Rough figures, taken from calculations and perturbed at random.

The predicted complex binding energy (neutral defects, energy cost of separating the pair) for the nitrogen-niobium pair (N_O–Nb_Zr) in monoclinic ZrO2, using approximate HSE06 hybrid DFT, is about 2.77 eV.
Our approximate r2SCAN meta-GGA estimate of the solute-vacancy binding energy (positive = attractive) for Pt migration by the vacancy mechanism in Al (Fm-3m, fcc, on Al's site, paired with a vacancy of Al) is 0.2 eV.
As for diffusion of interstitial molybdenum in hexagonal SiC (P63mc, no. 186, 4H, neutral) (remark: The lowest form's or the saddle's largest moves, in the smaller cell and then in HSE06, add up to over 0.8 Å, so HSE06's value is less sure; If the spin changes on the way, to 2 unpaired electrons, the barrier in r2SCAN could be as low as 3.34 eV), the upper limit of the migration energy for three-dimensional diffusion with approximate r2SCAN meta-GGA comes out at about 4.12 eV.
Next is the zinc-fluorine pair (Zn_In–F_i) in cubic In2O3 (remark: Zn_In–F_i(0) can rearrange into a lower defect; the host may rearrange around Zn_In–F_i(0); Zn_In–F_i can rearrange into a lower defect; F_i can rearrange into a lower defect), where approximate HSE06 hybrid DFT puts the complex binding energy (neutral defects, energy cost of separating the pair) at about 0.2 eV.
As for the molybdenum-phosphorus pair (Mo_W–P_Se) in 2H-WSe2 (P63/mmc, no. 194), the complex binding energy (E_F at the VBM, energy cost of separating the pair) with approximate HSE06 hybrid DFT comes out at -0.1 eV.
At the approximate HSE06 hybrid DFT level, the solute segregation energy ΔE_seg referenced to a bulk-like site in Si for Al incorporated on Ge or Si sites at the boundary between the Si0.5Ge0.5 layer and the underlying Si(110) (1.19×10¹⁴ cm⁻²) (remark: the alloy is an ordered stand-in) is about -0.35 eV.
Here the (2−/−) defect level above the top of the valence band for Li on Zn's site next to Li on Zn's site in wurtzite ZnO (P63mc) is given by approximate HSE06 hybrid DFT as 1.05 eV.
The predicted work of separation (WoS) for W(110) on NbN(110) (rock salt structure), using approximate r2SCAN+rVV10, is 4.21 J/m^2.
The entry for migration of the Ga_Ir–V_Ir pair in Ir records the approximate r2SCAN meta-GGA formation energy of a vacancy as about 1.81 eV.
Going by approximate r2SCAN+rVV10, the work of separation (WoS) for the Rh (111)/TiO2-terminated SrTiO3 (001) interface (remark: this method failed a lab check: a work of adhesion's change between two substrates) should be about 1.7 J/m^2.
For a system consisting of Zn in place of Al or Ga at the interface of Al0.25Ga0.75N on GaN(0001) (2.85×10¹⁴ per cm²), the approximate HSE06 hybrid DFT E_seg (relative to bulk GaN) is about 0.0 eV.
Going by approximate r2SCAN meta-GGA, the relative energy of the interface interstitial (main interface site as zero) for interstitial Li at the Ge/Si(110) interface (1.59×10¹⁴ cm⁻²) should be about 0.0 eV.
Result for diffusion of interstitial cobalt in hexagonal SiC (P63mc, no. 186, 4H, neutral, unpaired electrons: 1), approximate r2SCAN meta-GGA level, upper limit of the migration energy for three-dimensional diffusion: 2.41 eV.
For migration of the Ga_Ge–V_Ge pair in tetragonal GeO2 (P42/mnm, no. 136, rutile, -5 charge state) (remark: The guest and the vacancy have formal charges of one sign, so they may repel, and be kept together only by the definition), the max. E_TS over solute jumps expected from approximate r2SCAN meta-GGA is about 1.8 eV.
At the approximate r2SCAN+rVV10 with HSE06 band edges level, the conduction band lineup (Si3N4 measured from GdScO3) for a hexagonal Si3N4 (10-10)/orthorhombic GdScO3 (001) junction (remark: 4f levels left out) is about 0.9 eV.
Entry for the Al0.25Ga0.75N/GaN(0001) heterojunction: approximate r2SCAN meta-GGA conduction band lineup (Al0.25Ga0.75N measured from GaN) = 0.3 eV.
The approximate r2SCAN meta-GGA number for the barrier to migration in the [0 1 0] direction of N migration by the vacancy mechanism in Al2O3 (C2/m, θ-phase, on O's site, paired with a vacancy of O, charge -1) (remark: At the highest saddle the closed shell isn't the lowest electronic state) is 5.6 eV.
